Properties predicted by machine learning (not simulated directly)

ML-r2SCAN+rVV10 gives CsICl2(01-12) (R-3m)/LaCuO3(01-12) (R-3c) (remark: this method failed a lab check) a work of separation (WoS) of 0.80 J/m².
ML-r2SCAN+rVV10 gives V2AlC(0001) (P63/mmc)/CdBr2(0001) (P63mc) [4H polytype] (remark: this method failed a lab check) a work of separation (WoS) of 1.04 J/m².
ML-r2SCAN+rVV10 predicts that Cr3Si(100) (Pm-3n)/KLaTe2(0001) (R-3m) (remark: this method failed a lab check) has a work of separation (WoS) of 0.64 J/m².
ML-r2SCAN+rVV10 predicts that Cu3Au(100) (Pm-3m)/HfO2(111) (Fm-3m) (remark: this method failed a lab check) has a work of separation (WoS) of 1.12 J/m².
ML-r2SCAN+rVV10 predicts that Pm-3m AuZn(110) on C2/m AlWO4(20-1) (remark: this method failed a lab check) has a work of separation (WoS) of 0.85 J/m².
ML-r2SCAN+rVV10 gives ZnSiAs2(110) (I-42d)/BeSe(110) (F-43m) (remark: this method failed a lab check) a work of separation (WoS) of 1.11 J/m².
ML-r2SCAN+rVV10 gives Fm-3m Pt(100) on F-43m TiCoSb(100) (remark: this method failed a lab check) a work of separation (WoS) of 4.24 J/m².
ML-r2SCAN+rVV10 predicts that ZrNi3(10-10) (P63/mmc)/VN(100) (Fm-3m) (remark: this method failed a lab check) has a work of separation (WoS) of 2.80 J/m².